Estimates, from a fitted model

# ML-estimated static dielectric constant
Ca6ErGa5O15 is 12
Ca₂Al₈Si₇O₂₈ is 6.9
BeAlSiO₄(OLi) is 7.1
Ba₀.₈MnCu₀.₂O₃ is 17
Cr₂CuH₄S₉ is 9
Rb₂EuVWO₈ is 11
PbZr₀.₈Ti₀.₂O₃ is 110
Yb₂Te₃O₁₂ (R3̄c) is 12
Be₂AlHO₄ is 7.4
Rb₂Cd₃Si₃O₁₀ is 8
CsF₀.₉H₀.₁ is 7.7
NdH2BrO2 is 12
Mg₀.₆Zn₀.₄O is 13
Sr₃NdV₃O₁₂ is 11
Mg₂Ga₂O₅ is 10
LiBaVS₄ is 12